Estimated by a model fitted to DFT

Compound & Case & Method & Fermi-level-dependent binding energy at the conduction band's bottom [eV] \\
\hline
monoclinic HfO2 & N on O's site next to Sc on Hf's site & ML-estimated HSE06 & -0.4 \\